RbBr(110)/Ti(10-10) | ML-r2SCAN+rVV10 (remark: this method failed a lab check) | work of separation 0.90 J/m²
MgSe2(100)/LaGaO3(100) | ML-r2SCAN+rVV10 (remark: this method failed a lab check) | work of separation 1.03 J/m²
I4/mcm Ta2Ni(110) on P4mm BaTiO3(110) | ML-r2SCAN+rVV10 (remark: this method failed a lab check) | work of separation 2.55 J/m²
AuBr(001)/Al2TiO5(010) | ML-r2SCAN+rVV10 (remark: this method failed a lab check) | work of separation 0.19 J/m²